formula & functional & remark & electron barrier [eV] \\
\hline
Ti₂GaC (101̄0) [P6₃/mmc] on MgF₂ (110) [P4₂/mnm] & ML-r2SCAN+rVV10 with HSE06 band edges & this method failed a lab check & 2.24 \\